Surrogate-model predictions

{"compound": "film of Te(10-10) on BaSb2O6(11-20)", "method": "estimated r2SCAN+rVV10", "work of separation [J m⁻²]": 0.4}
{"compound": "film of Ti3AlN(110) on PaIr3(110)", "method": "estimated r2SCAN+rVV10", "work of separation [J m⁻²]": 7}